Calculated results with some random noise added

{"formula": "zircon-type HfSiO4", "case": "Al_Si-Y_Hf pair", "xc": "approximate HSE06", "binding energy in the neutral charge state [eV]": 0.11}
{"formula": "monoclinic ZrO2", "sg": "P21/c", "case": "N-on-O substitution directly beside a single O vacancy", "xc": "approximate HSE06", "complex binding energy with E_F at mid-gap [eV]": 0.4}
{"formula": "zinc-blende GaAs", "case": "Ga vacancy", "xc": "approximate HSE06", "remark": "v_Ga can rearrange into a lower defect", "E(0/-1) − E_VBM [eV]": 0.01}
{"formula": "4H-SiC", "case": "nearest-neighbor pair of N replacing a C atom and a Be_Si substitution", "xc": "approximate HSE06", "pair binding energy at total charge 0 [eV]": 0.97}
{"formula": "polar orthorhombic HfO2", "case": "Si_Hf-Ta_Hf complex", "xc": "approximate HSE06", "remark": "some electrons of Si_Hf–Ta_Hf(-6) may be the host's own; Si_Hf–Ta_Hf(-6) may not be converged; the host may rearrange around Si_Hf–Ta_Hf(-6); some electrons of Ta_Hf(-4) may be the host's own", "binding energy (positive if they attract) (Si_Hf(-2) + Ta_Hf(-4) → Si_Hf–Ta_Hf(-6)) [eV]": -0.53}
{"formula": "silicon", "case": "nearest-neighbor pair of a vacant silicon site and aluminum substituting for silicon", "xc": "approximate HSE06", "position of the +1/0 level above the VBM [eV]": 0.28}
{"formula": "hexagonal La2O3", "sg": "P-3m1", "case": "Ge_La-N_O pair", "xc": "approximate HSE06", "remark": "the host may rearrange around N_O(+1)", "binding energy (positive if they attract) (Ge_La(+1) + N_O(+1) → Ge_La–N_O(+2)) [eV]": 1.1}
{"formula": "α-quartz SiO2", "case": "vacancy on the Si sublattice adjacent to substitutional Hf on the Si site", "xc": "approximate HSE06", "remark": "Hf_Si–v_Si(-4) can rearrange into a lower defect; Hf_Si–v_Si(-4) has rearranged away from the named sites; Hf_Si–v_Si(-4) may not be converged; Hf_Si–v_Si can rearrange into a lower defect; v_Si(-4) may not be converged", "pair binding energy at total charge -4 [eV]": 1.8}
{"formula": "orthorhombic Si2N2O", "case": "first-neighbour pair formed by a vacant O site and N on the O sublattice", "xc": "approximate HSE06", "position of the +1/0 level above the VBM [eV]": 2.33}
{"formula": "wurtzite AlN", "case": "La in interstitial configuration in the +3 charge state", "xc": "approximate HSE06", "remark": "In r2SCAN a form with the displaced host atom further from the guest, or the host further rearranged, lies up to 1.0 eV below the lowest compact form", "kinetic barrier to long-range diffusion (within the (0 0 1) plane) [eV]": 1.73}
{"formula": "α-Al2O3", "case": "1NN complex of C occupying one O site with the Ca_Al substitutional defect", "xc": "approximate HSE06", "+1/-1 level, VBM-referenced [eV]": 4.1}
{"formula": "Sc2O3", "sg": "Ia-3", "case": "interstitial Ru diffusion, bixbyite, charge +1, unpaired electrons: 1", "xc": "approximate HSE06", "long-range migration barrier (in all three dimensions) [eV]": 1.84}
{"formula": "zircon, ZrSiO4", "case": "interstitially diffusing Ni with charge +2, unpaired electrons: 2", "xc": "approximate HSE06", "migration barrier (along [0 0 1]) [eV]": 0.72}
{"formula": "zinc-blende GaP", "sg": "F-43m", "case": "S_P-Te_P pair", "xc": "approximate HSE06", "remark": "the host may rearrange around S_P–Te_P(0)", "+2/0 thermodynamic level (from VBM) [eV]": 1.56}
{"formula": "tetragonal rutile SnO2", "case": "indium replacing a tin atom next to a N_O substitution", "xc": "approximate HSE06", "thermodynamic +3/-1 level above the valence band [eV]": 0.99}
{"formula": "HfZrO4", "sg": "Pc", "case": "Si_Hf substitutional defect in the first coordination shell of the La-on-Zr substitution, an ordered alloy", "xc": "approximate HSE06", "binding energy (positive if they attract) (La_Zr(-1) + Si_Hf(0) → La_Zr–Si_Hf(-1)) [eV]": 0.75}
{"formula": "wurtzite GaN", "sg": "P63mc", "case": "Be atom at an interstitial site beside an Al_Ga substitution", "xc": "approximate HSE06", "remark": "at or just beyond a band edge in HSE06", "transition level for +2/+1 relative to the VBM [eV]": 3.68}
{"formula": "β-Ga2O3", "case": "Mg on Ga's site next to Mg on Ga's site", "xc": "approximate HSE06", "neutral-state association energy [eV]": -0.29}
{"formula": "h-BN", "case": "Mg on B's site next to N on B's site", "xc": "approximate HSE06", "remark": "Mg_B–N_B(-2) has rearranged away from the named sites; some electrons of Mg_B–N_B(-2) may be the host's own; the host may rearrange around Mg_B–N_B(-2)", "-1/-2 level, VBM-referenced [eV]": 4.68}
{"formula": "bixbyite In2O3", "case": "extra O atom between lattice sites adjacent to substitutional Ga on the In site", "xc": "approximate HSE06", "thermodynamic +2/+1 level above the valence band [eV]": 1.24}
{"formula": "InGaZnO4", "sg": "P2/m", "case": "Ag atom at an interstitial site in charge state +2, ordered crystalline, unpaired electrons: 1", "xc": "approximate r2SCAN", "remark": "In r2SCAN a form with the displaced host atom further from the guest, or the host further rearranged, lies up to 0.2 eV below the lowest compact form", "diffusion barrier (along [0 1 0]) [eV]": 0.46}
{"formula": "beta-Si3N4", "case": "extra H atom between lattice sites in the first coordination shell of Ti occupying one Si site", "xc": "approximate HSE06", "(+1/0) level measured from the valence band maximum [eV]": 3.34}
{"formula": "Y3Al5O12", "case": "mobile interstitial As [-1], garnet", "xc": "approximate r2SCAN", "remark": "In r2SCAN a form with the displaced host atom further from the guest, or the host further rearranged, lies up to 0.4 eV below the lowest compact form; The lowest form's or the saddle's largest moves, in the smaller cell and then in HSE06, add up to over 0.8 Å, so HSE06's value is less sure", "kinetic barrier to long-range diffusion (in all three dimensions) [eV]": 0.98}
{"formula": "2H-MoS2", "sg": "P63/mmc", "case": "Ta_Mo-V_Mo pair", "xc": "approximate HSE06", "remark": "Ta_Mo–v_Mo(-3) may not be converged", "binding energy (positive if they attract) (Ta_Mo(-1) + v_Mo(-2) → Ta_Mo–v_Mo(-3)) [eV]": -0.75}
{"formula": "alpha-quartz GeO2", "sg": "P3121", "case": "first-neighbour pair formed by Al substituting for Ge and substitutional F on the O site", "xc": "approximate HSE06", "remark": "Al_Ge–F_O(-2) is lower with its parts further apart", "thermodynamic charge transition level (0/-2) from the valence band [eV]": 4.94}
{"formula": "anatase TiO2", "case": "complex of the Al-on-Ti substitution and substitutional Mg on the Ti site at nearest-neighbour separation", "xc": "approximate HSE06", "remark": "the host may rearrange around Al_Ti–Mg_Ti(0)", "0/-3 level relative to the VBM [eV]": 1.4}
{"formula": "diamond-cubic Ge", "sg": "Fd-3m", "case": "N on the Ge sublattice and In occupying one Ge site side by side", "xc": "approximate HSE06", "charge-conserving binding energy for In_Ge(-1) + N_Ge(+1) → In_Ge–N_Ge(0) [eV]": 0.82}
{"formula": "cubic Y2O3", "case": "Ge on Y's site next to N on O's site", "xc": "approximate HSE06", "remark": "some electrons of Ge_Y–N_O(-3) may be the host's own; some electrons of Ge_Y(-2) may be the host's own", "stabilization energy of the pair in Ge_Y(-2) + N_O(-1) → Ge_Y–N_O(-3) [eV]": -0.19}
{"formula": "rhombohedral LiTaO3", "case": "O-site S with an adjacent O vacancy in the +2 charge state", "xc": "approximate HSE06", "remark": "The lowest form's or the saddle's largest moves, in the smaller cell and then in HSE06, add up to over 0.8 Å, so HSE06's value is less sure", "kinetic barrier to long-range diffusion (within the (0 0 1) plane) [eV]": 1.61}
{"formula": "zinc-blende CdTe", "case": "bromine atom occupying a tellurium site paired with a V_Cd vacancy", "xc": "approximate HSE06", "fixed-charge binding energy (q = +1) [eV]": 0.43}
{"formula": "zinc-blende ZnSe", "sg": "F-43m", "case": "vacancy on the selenium site beside indium replacing a zinc atom", "xc": "approximate HSE06", "neutral-state association energy [eV]": 1.15}
{"formula": "cuprite Cu2O", "case": "vacancy of Cu next to a vacancy of Cu", "xc": "approximate HSE06", "remark": "the host may rearrange around v_Cu–v_Cu(-1)", "transition level above valence band (-1/-2) [eV]": 1.02}